# Properties predicted by machine learning for materials that may not exist (not calculations)

According to an ML model of a learned potential, a-SiTaON (30.5 at.% Si, 3.4 at.% Ta, 59.5 at.% O and 6.6 at.% N) has a volumetric mass density of 2.84 g cm⁻³.